# Surrogate-model predictions for known or invented materials (not calculations)

Within ML-r2SCAN, AlZr$_{3}$Ru$_{4}$ [No. 119] is found to have a cell volume per atom of 16.4 Å3/atom.